Q: What does ML-r2SCAN with HSE06 band edges give for c-BN (001) contacted by RhTe₂ (remark: this method failed a lab check)?
A: The electron barrier is 3.46 eV.

Q: What does ML-r2SCAN with HSE06 band edges give for AlN (0001̄) contacted by VN (remark: this method failed a lab check)?
A: The electron barrier is 3.04 eV.

Task: estimate the ML-r2SCAN with HSE06 band edges result for CdS (0001) contacted by Nb₅Sb₄ (remark: this method failed a lab check).
Answer: electron barrier 0.07 eV

Q: What does ML-r2SCAN with HSE06 band edges give for AlGaSb₂ (001) contacted by TiZn₃ (remark: this method failed a lab check)?
A: The electron barrier is 0.50 eV.

Task: estimate the ML-r2SCAN with HSE06 band edges result for 6H-SiC (0001) contacted by Be₄B (remark: this method failed a lab check).
Answer: electron barrier 0.63 eV

Task: estimate the ML-r2SCAN with HSE06 band edges result for GaAs (001) contacted by MgIn (remark: this method failed a lab check).
Answer: electron barrier 0.49 eV

Q: What does ML-r2SCAN with HSE06 band edges give for GaN (0001) contacted by Nb₃Ge (remark: this method failed a lab check)?
A: The electron barrier is 0.72 eV.

Task: estimate the ML-r2SCAN with HSE06 band edges result for TaC on CdS(10-10) (remark: this method failed a lab check).
Answer: electron barrier 0.03 eV

Q: What does ML-r2SCAN with HSE06 band edges give for Si (110) contacted by NbAu₂ (remark: this method failed a lab check)?
A: The electron barrier is 0.57 eV.

Q: What does ML-r2SCAN with HSE06 band edges give for c-BN (001) contacted by MgGa₂ (remark: this method failed a lab check)?
A: The electron barrier is 3.03 eV.

Task: estimate the ML-r2SCAN with HSE06 band edges result for CuTe on GaN(10-10) (remark: this method failed a lab check).
Answer: electron barrier 1.34 eV

Task: estimate the ML-r2SCAN with HSE06 band edges result for AlN (101̄0) contacted by Hf₃Si₂ (remark: this method failed a lab check).
Answer: electron barrier 2.39 eV

Task: estimate the ML-r2SCAN with HSE06 band edges result for TaNi3 on AlGaAs2(001) (remark: this method failed a lab check).
Answer: electron barrier 0.96 eV

Task: estimate the ML-r2SCAN with HSE06 band edges result for AlGaSb₂ (110) contacted by V₃Pt (remark: this method failed a lab check).
Answer: electron barrier 0.43 eV

Q: What does ML-r2SCAN with HSE06 band edges give for 6H-SiC (0001) contacted by LaGe (remark: this method failed a lab check)?
A: The electron barrier is 0.77 eV.

Q: What does ML-r2SCAN with HSE06 band edges give for Si (110) contacted by BeAu, with interfacial Pt (remark: this method failed a lab check)?
A: The electron barrier is 0.70 eV.

Q: What does ML-r2SCAN with HSE06 band edges give for Ga₂AsP (001) contacted by Hf₂Ni (remark: this method failed a lab check)?
A: The electron barrier is 0.92 eV.

Q: What does ML-r2SCAN with HSE06 band edges give for AlGaSb₂ (001) contacted by TiIr (remark: this method failed a lab check)?
A: The electron barrier is 0.43 eV.

Q: What does ML-r2SCAN with HSE06 band edges give for CdTe (001) contacted by Nb₂AlC (remark: this method failed a lab check)?
A: The electron barrier is 0.32 eV.

Task: estimate the ML-r2SCAN with HSE06 band edges result for IrTe2 on c-BN(001) (remark: this method failed a lab check).
Answer: electron barrier 3.42 eV

Q: What does ML-r2SCAN with HSE06 band edges give for NiGe on GaN(000-1) (remark: this method failed a lab check)?
A: The electron barrier is 0.79 eV.

Q: What does ML-r2SCAN with HSE06 band edges give for 6H-SiC (0001) contacted by Y₃Au₂ (remark: this method failed a lab check)?
A: The electron barrier is 0.95 eV.

Q: What does ML-r2SCAN with HSE06 band edges give for Pd3Sn on 6H-SiC(000-1) (remark: this method failed a lab check)?
A: The electron barrier is 0.87 eV.

Q: What does ML-r2SCAN with HSE06 band edges give for β-Ga₂O₃ (100) contacted by ZrAl₃ (remark: this method failed a lab check)?
A: The electron barrier is 0.05 eV.

Q: What does ML-r2SCAN with HSE06 band edges give for 6H-SiC (0001̄) contacted by Zr₃Cu₄Si₂ (remark: this method failed a lab check)?
A: The electron barrier is 0.65 eV.

Q: What does ML-r2SCAN with HSE06 band edges give for CdS (0001) contacted by HfIr₃ (remark: this method failed a lab check)?
A: The electron barrier is -0.18 eV.

Q: What does ML-r2SCAN with HSE06 band edges give for GaP (110) contacted by Pd₃Pb (remark: this method failed a lab check)?
A: The electron barrier is 1.33 eV.

Q: What does ML-r2SCAN with HSE06 band edges give for Si (110) contacted by Mg₂Er (remark: this method failed a lab check; 4f levels left out)?
A: The electron barrier is 0.35 eV.

Task: estimate the ML-r2SCAN with HSE06 band edges result for AlGaAs₂ (001) contacted by TaB₂ (remark: this method failed a lab check).
Answer: electron barrier 0.82 eV

Task: estimate the ML-r2SCAN with HSE06 band edges result for AlP (001) contacted by CoSi (remark: this method failed a lab check).
Answer: electron barrier 0.81 eV

Q: What does ML-r2SCAN with HSE06 band edges give for diamond (001) contacted by Ti₃AlC₂ (remark: this method failed a lab check)?
A: The electron barrier is 3.98 eV.

Q: What does ML-r2SCAN with HSE06 band edges give for H-terminated diamond (110) contacted by Ti₃Pt₅ (remark: this method failed a lab check)?
A: The electron barrier is 4.89 eV.